Machine-learning estimates, not calculations

| Crystal | Theory | Remark | Work of separation per unit area [J/m^2] |
|---|---|---|---|
| Pm-3m FeNi3(100) on Im-3 IrP3(100) | ML-predicted r2SCAN+rVV10 | this method failed a lab check: work of separation | 3.99 |
| film of tetragonal NbP(101) on cubic AgBr(110) | ML-predicted r2SCAN+rVV10 | this method failed a lab check: work of separation | 1.5 |